Neural-network predictions for materials that may not exist.

ML-r2SCAN+U shifted to the HSE06 gap run on Zn₂Mn₃Sb(PO₄)₆ (space group P1, #1) finished: energy at which direct absorption first reaches 10 per micrometre = 3.81 eV